Estimates for ideal, clean interfaces

Within estimated r²SCAN+rVV10, I41md TaP(001) on P4/mcc NbTe4(100) is found to have a work of separation (WoS) of 2.3 J m-2.
I4/mmm ZrH2(112) on P4/mbm Nb3Si2(100) was studied in estimated r²SCAN+rVV10, where its work of separation (WoS) equals 2.9 J m-2.
cubic NiSi₂(111) on top of rhombohedral Ba₃V₂O₈(0001) was studied in estimated r²SCAN+rVV10 (remark: this method failed a lab check: work of separation), where its work of separation (WoS) equals 0.4 J m-2.
Within estimated r²SCAN+rVV10, Fm-3m Pt(100) on I41/a BaMoO4(001) (remark: this method failed a lab check: work of separation) is found to have a work of separation (WoS) of 0.9 J m-2.
Cmcm YGe(001) on I4/mmm TaNi2(001) was studied in estimated r²SCAN+rVV10, where its work of separation (WoS) equals 2.9 J m-2.
cubic Al(100) on top of orthorhombic PdSe₂(001) was studied in estimated r²SCAN+rVV10 (remark: this method failed a lab check: work of separation), where its work of separation (WoS) equals 1 J m-2.
Within estimated r²SCAN+rVV10, R-3m LiPb(11-20) on P-4m2 AlInAs2(100) [zincblende (110)] (remark: this method failed a lab check: work of separation) is found to have a work of separation (WoS) of 0.8 J m-2.
trigonal Ti₂O(011̄1) on top of cubic NbC(100) was studied in estimated r²SCAN+rVV10, where its work of separation (WoS) equals 3 J m-2.
Fm-3m Co2FeAl(100) on Pm-3m NdHg(111) was studied in estimated r²SCAN+rVV10, where its work of separation (WoS) equals 3 J m-2.
Within estimated r²SCAN+rVV10, hexagonal Tm(0001) on top of rhombohedral Ge₄As₂Te₇(0001) (remark: this method failed a lab check: work of separation) is found to have a work of separation (WoS) of 2.1 J m-2.
orthorhombic PbBr₂(001) on top of orthorhombic TlAgTe(100) was studied in estimated r²SCAN+rVV10, where its work of separation (WoS) equals 0.5 J m-2.
cubic TiW(100) [bcc (100)] on top of cubic Nb₃Ge(100) was studied in estimated r²SCAN+rVV10, where its work of separation (WoS) equals 4.2 J m-2.
orthorhombic FeSe₂(010) on top of rhombohedral MgCO₃(101̄4) was studied in estimated r²SCAN+rVV10, where its work of separation (WoS) equals 0.5 J m-2.
Within estimated r²SCAN+rVV10, cubic NiSi₂(111) on top of cubic PtSn₂(110) is found to have a work of separation (WoS) of 1.6 J m-2.
orthorhombic Y₄C₅(010) on top of orthorhombic RuSb₂(010) was studied in estimated r²SCAN+rVV10 (remark: this method failed a lab check: work of separation), where its work of separation (WoS) equals 1.7 J m-2.
Within estimated r²SCAN+rVV10, Im-3m Nb(110) on P-3m1 SrMg2Sb2(10-11) (remark: this method failed a lab check: work of separation) is found to have a work of separation (WoS) of 1.5 J m-2.